A fitted model's guesses for known or invented materials (not first-principles results):

With ML-r²SCAN, we obtain for Si20.2Mg16.3Ti2.3O61.2 glass (remark: a learned potential made the glass) an estimated gap with tail states of 3.3 eV.

With ML-r²SCAN, we obtain for C10H12N4OS (space group P-1, triclinic) a hole mass of 9 m_e.

Calculations on a lithium dopant on a zinc site (Li_Zn) in ZnMoTeO6 (space group P21212, orthorhombic) (at the chemical potential limit most favorable to the defect) with ML-r²SCAN+rVV10 with HSE06 band edges (remark: further charges may be stable) yield a formation energy with Fermi level in mid gap of 0.5 eV.

With ML-r²SCAN+rVV10, we obtain for the Pb(100)–1L Sb2Te3 interface a unrelaxed work of separation of 0.4 J/m².

With ML-r²SCAN+rVV10, we obtain for IGZO glass (Ga:In:Zn = 64:24:12) (remark: a learned potential made the glass) a Young's modulus of 111 GPa.

With ML-r²SCAN+rVV10, we obtain for amorphous N61La39 oxide (remark: a learned potential made the glass) a density of 4.8 g/cm³.

With ML-r²SCAN+rVV10, we obtain for a Li2LuBiTe4(013) slab (space group P2/m, monoclinic) a surface energy of 0.4 J/m².

Calculations on Ba2Tb3ZrAs4 (space group P-4m2) with ML-r²SCAN yield a shear modulus of 28 GPa.

With ML-HSE06, we obtain for a magnesium dopant on a cadmium site (Mg_Cd) in BeCdSi2P4 (space group I-4, tetragonal) (remark: further charges may be stable) a transition level above valence band (0/-1) of 2.3 eV.

With ML-r²SCAN, we obtain for a TcSi/HfO2 gate stack (remark: a learned potential made the glass) a unrelaxed work of separation of 1.5 J/m².

Calculations on cubic ScAs(100)/tetragonal SnO2(110) with ML-r²SCAN+rVV10 (remark: this method failed a lab check) yield a work of separation of 1.2 J/m².

With ML-r²SCAN with HSE06 band edges, we obtain for a Pd2Si/O-terminated diamond(111) stack (remark: this method failed a lab check) an electron barrier of 3.6 eV.